Estimates from a network trained on simulations (not simulated directly)

## C-type Lu2O3(100)/tetragonal ScVO4(100) stack
ML-r²SCAN+rVV10 with HSE06 band edges results
barrier height for holes going from Lu2O3 to ScVO4: 1.1 eV

## tetragonal RbAgO(100)/rhombohedral InBO3(10-11) stack
ML-r²SCAN+rVV10 with HSE06 band edges results
barrier height for holes going from RbAgO to InBO3: 2.0 eV

## cubic Xe(100)/tetragonal CuInSe2(110) stack, lattice match 2
ML-r²SCAN+rVV10 with HSE06 band edges results
barrier height for holes going from Xe to CuInSe2: -2.8 eV

## Fm-3m PbF2(110) on Immm Na2PtO2(001)
ML-r²SCAN+rVV10 with HSE06 band edges results
barrier height for holes going from PbF2 to Na2PtO2: -2.8 eV

## tetragonal BiOI(001)/chalcopyrite MgGeP2(100) stack
ML-r²SCAN+rVV10 with HSE06 band edges results
barrier height for holes going from BiOI to MgGeP2: -1.6 eV

## trigonal MgCl2(0001)/trigonal CaCd2P2(0001) stack
ML-r²SCAN+rVV10 with HSE06 band edges results
barrier height for holes going from MgCl2 to CaCd2P2: -5.2 eV

## cubic Li2AgSb(110)/tetragonal BaTiO3(110) stack
ML-r²SCAN+rVV10 with HSE06 band edges results
barrier height for holes going from Li2AgSb to BaTiO3: 3.8 eV

## Cmc21 Bi2SiO5(100) on R-3c Al2O3(01-12)
ML-r²SCAN+rVV10 with HSE06 band edges results
barrier height for holes going from Bi2SiO5 to Al2O3: 0.6 eV

## rhombohedral Ca2PI(10-14)/tetragonal SnO2(101) stack
ML-r²SCAN+rVV10 with HSE06 band edges results
barrier height for holes going from Ca2PI to SnO2: 2.6 eV

## cubic HfPdSn(110)/orthorhombic Te2SO7(010) stack
ML-r²SCAN+rVV10 with HSE06 band edges results
barrier height for holes going from HfPdSn to Te2SO7: 3.3 eV

## orthorhombic RuAs2(001)/rhombohedral LiCoO2(0001) stack
ML-r²SCAN+rVV10 with HSE06 band edges results
barrier height for holes going from RuAs2 to LiCoO2: 1.7 eV

## R-3m Bi2Te3(0001) on Fm-3m SrO(100)
ML-r²SCAN+rVV10 with HSE06 band edges results
barrier height for holes going from Bi2Te3 to SrO: 0.1 eV

## orthorhombic YCuS2(001)/cubic K2SiF6(110) stack
ML-r²SCAN+rVV10 with HSE06 band edges results
barrier height for holes going from YCuS2 to K2SiF6: 5.2 eV

## trigonal HfS2(0001)/orthorhombic MgTi2O5(001) stack
ML-r²SCAN+rVV10 with HSE06 band edges results
barrier height for holes going from HfS2 to MgTi2O5: -0.2 eV

## Fm-3m CaO(100) on C2/m BiSe2(100)
ML-r²SCAN+rVV10 with HSE06 band edges results
barrier height for holes going from CaO to BiSe2: -1.1 eV

## tetragonal BaO2(001)/zircon-type HfSiO4(101) stack
ML-r²SCAN+rVV10 with HSE06 band edges results
barrier height for holes going from BaO2 to HfSiO4: 1.1 eV

## orthorhombic Zn2SnO4(001) [spinel (100)]/monoclinic BiO2(11-1) stack
ML-r²SCAN+rVV10 with HSE06 band edges results
barrier height for holes going from Zn2SnO4 to BiO2: 0.6 eV

## cubic Na2Se(111)/α-SeO2(100) stack
ML-r²SCAN+rVV10 with HSE06 band edges results
barrier height for holes going from Na2Se to SeO2: 3.9 eV

## SiC(110) (F-43m)/rhombohedral LiTaO3(11-20) stack
ML-r²SCAN+rVV10 with HSE06 band edges results
barrier height for holes going from SiC to LiTaO3: 2.7 eV

## rhombohedral RbLuO2(10-14)/tetragonal Ga2Te5(121) stack, lattice match 2
ML-r²SCAN+rVV10 with HSE06 band edges results
barrier height for holes going from RbLuO2 to Ga2Te5: -0.9 eV

## P-4m2 HgCdTe2(112) [zincblende (110)] on I222 Ag2BaSnS4(001)
ML-r²SCAN+rVV10 with HSE06 band edges results
barrier height for holes going from HgCdTe2 to Ag2BaSnS4: 0.0 eV

## Pnma GeSe(001) on Pa-3 MgSe2(110)
ML-r²SCAN+rVV10 with HSE06 band edges results
barrier height for holes going from GeSe to MgSe2: 0.9 eV

## M-LiTa3O8(110)/tetragonal PtS(112) stack
ML-r²SCAN+rVV10 with HSE06 band edges results
barrier height for holes going from LiTa3O8 to PtS: -3.4 eV

## rhombohedral MgB9N(0001)/tetragonal InPS4(100) stack
ML-r²SCAN+rVV10 with HSE06 band edges results
barrier height for holes going from MgB9N to InPS4: 0.9 eV

## tetragonal NaMgAs(001)/orthorhombic ScAlO3(001) stack
ML-r²SCAN+rVV10 with HSE06 band edges results
barrier height for holes going from NaMgAs to ScAlO3: 3.4 eV

## P4/nmm LiOH(001) on I4/mmm Sr4As2O(001)
ML-r²SCAN+rVV10 with HSE06 band edges results
barrier height for holes going from LiOH to Sr4As2O: -4.2 eV

## rhombohedral Sr2NBr(10-14)/monoclinic Nb2O5(100) stack
ML-r²SCAN+rVV10 with HSE06 band edges results
barrier height for holes going from Sr2NBr to Nb2O5: 2.5 eV

## rhombohedral KYS2(0001)/rhombohedral Sr2NI(10-11) stack, lattice match 2
ML-r²SCAN+rVV10 with HSE06 band edges results
barrier height for holes going from KYS2 to Sr2NI: 0.1 eV

## tetragonal Ba2HfS4(001)/cubic BN(100) stack
ML-r²SCAN+rVV10 with HSE06 band edges results
barrier height for holes going from Ba2HfS4 to BN: -0.6 eV

## R-3m SrCN2(11-20) on Immm CsS(010)
ML-r²SCAN+rVV10 with HSE06 band edges results
barrier height for holes going from SrCN2 to CsS: -0.8 eV

## cubic CaF2(110)/tetragonal Ba2TiSi2O8(100) stack
ML-r²SCAN+rVV10 with HSE06 band edges results
barrier height for holes going from CaF2 to Ba2TiSi2O8: -1.9 eV

## R-3m MgAl2Se4(0001) on P63mc CdSe(10-10)
ML-r²SCAN+rVV10 with HSE06 band edges results
barrier height for holes going from MgAl2Se4 to CdSe: 0.5 eV